Machine-learned estimates follow: all values approximate what the named method would give, and none is a calculation or measurement. Some random noise has been added.

Next is one Te atom in place of a host O atom next to a single Mn interstitial in anatase TiO2, where ML-HSE06 puts the defect-pair binding energy (all species neutral, positive for attraction) at about 0.3 eV.
Entry for Bi on the Si sublattice at an interface site in the YGa6 (relaxed from COD 1523759)/SiGe(110) stack (remark: an idealized interface): ML-r2SCAN best-site segregation energy = -1.12 eV.
The ML-r2SCAN result for the interfacial segregation energy of substitutional Be at the buried interface of Tl-covered SiGe(110) (remark: an idealized interface) is -0.90 eV.
Using ML-r2SCAN, we find that the work of separation (relaxed separated slabs minus the joined interface, per unit area, with the impurity on its preferred side) for the Sn(100)/rock salt-type ZrN(001) junction incorporating 9.5e14 atoms/cm² of Mn (remark: not checked against measurements) is about 2.45 J/m².
The ML-r2SCAN relaxed separation work for a layer of RuAl(110) on a substrate of CrB-type NbB(111) with 8.1 atoms/nm² of O sandwiched between them (remark: not checked against measurements) is about 2.0 J/m².
System: interstitial Au bound to a dopant-vacancy complex of composition Zn4V in germanium; functional: ML-HSE06; attachment energy (one extra neutral interstitial joining a neutral cluster, positive if bound): about 4.0 eV.
The ML-HSE06 prediction for the pairing energy (isolated neutral defects minus neutral pair, positive if bound) of the Pd_Si substitutional defect next to the Ta_i defect in SiGe, ordered as zinc blende (the real alloy is random) is about 2.2 eV.
This section concerns Zr at an interstitial site sitting between the V3Si (A15) film and the Si(110) surface (remark: an idealized interface), whose minimum segregation energy (interface minus semiconductor interior, at the most favourable site) in ML-r2SCAN is -2.1 eV.
For an interface between NbB and Si(001) containing substitutional Al on the Si site (remark: an idealized interface), the best-site segregation energy expected from ML-r2SCAN is -1.5 eV.
The ML-HSE06 prediction for the neutral-pair binding energy of the first-neighbour pair formed by a single Au atom replacing Ge and Ba substituting for Ge in SiGe is 0.8 eV.
